- KRb4Li7Al4O12 (space group C222): ML-r2SCAN ion-clamped dielectric constant (r²SCAN) 2.78
- tetragonal Mo<sub>3</sub>B (space group P4<sub>2</sub>/n): ML-r2SCAN E<sub>f</sub> -0.20 eV atom⁻¹
- ScAuZnRu (space group Pmmm): ML-r2SCAN E<sub>f</sub> -0.53 eV atom⁻¹
- orthorhombic Al<sub>2</sub>Te<sub>3</sub> (space group Fddd), (001) slab: an ML model of the study of adsorption in HSE06 (starting from r2SCAN's structures) E<sub>ads</sub> of CO (HSE06) -0.40 eV
- CsCoNpS3 (space group Fdd2): ML-r2SCAN conduction-band effective mass 4.0 m_0
- Na3Li3Si6C2 (space group P21/c): ML-r2SCAN bulk modulus 50.3 GPa
- GaY3NdSO6 (space group P2_12_12_1): ML-r2SCAN high-frequency dielectric constant 5.02
- cubic Sr<sub>3</sub>Ni<sub>4</sub>In<sub>4</sub> (space group I-43m): ML-LDA estimated VBM–CBM gap 0.00 eV
- rhombohedral Ti<sub>2</sub>CP (space group R-3m): ML-optB86b-vdW estimated VBM–CBM gap 0.00 eV
- orthorhombic AlRhZrO<sub>5</sub> (space group Pbca): ML-r2SCAN conduction-band effective mass 1.84 m_0
- monoclinic BaSi(PO<sub>4</sub>)<sub>2</sub> (space group C2/m), substitutional aluminum on the silicon site (AlSi): ML-r2SCAN with HSE06 band edges (remark: further charges may be stable) E(1+/0) - E<sub>VBM</sub> 0.56 eV
- TaZrMo4 (space group F-43m): ML-r2SCAN ρ(300 K) 12.4 μΩ-cm
- SrPtCoGe2 (space group I-4m2): ML-r2SCAN E<sub>f</sub> -0.60 eV atom⁻¹
- K2CeUTe4(31-1) slab (space group P2/m): ML-r2SCAN+rVV10 E<sub>vac</sub> − E<sub>VBM</sub> 3.47 eV
- ZnBeGe2N4 (space group Pmn21): ML-GW (G0W0 from r2SCAN) estimated VBM–CBM gap 4.30 eV
- ZrNiC2 (space group Amm2): ML-r2SCAN ρ(300 K) 49 μΩ-cm
- monoclinic Na<sub>4</sub>Mo<sub>3</sub>PdF<sub>16</sub> (space group P2<sub>1</sub>/c): ML-r2SCAN+U and HSE06 static dielectric constant ε<sub>0</sub> 5.73
- monoclinic La<sub>3</sub>Au<sub>3</sub>Zn (space group C2/m): ML-r2SCAN ρ(300 K) 115 μΩ-cm
- hexagonal LaZr<sub>5</sub> (space group P6/mmm): ML-PBEsol+SOC ρ(300 K) 67 μΩ-cm
- orthorhombic Y<sub>5</sub>Ca (space group Pmmn): ML-r2SCAN plasma energy 1.82 eV
- triclinic NaTlSeS (space group P-1), at 300 K: ML-r2SCAN phonon thermal conductivity of the isotopically pure crystal 0.62 W/mK
- tetragonal ZrAl<sub>6</sub>Ga<sub>3</sub>Ag<sub>2</sub>Pd<sub>6</sub> (space group P4/mmm): ML-r2SCAN plasma energy 5.40 eV
- single-layer HfS<sub>2</sub> supported on IrO<sub>2</sub>(110): ML-r2SCAN+rVV10 with HSE06 band edges (remark: this method failed a lab check) n-type Schottky barrier 0.98 eV
- double perovskite Sm<sub>2</sub>CoMnO<sub>6</sub>: ML-r2SCAN+U and HSE06 high-frequency dielectric constant 5.53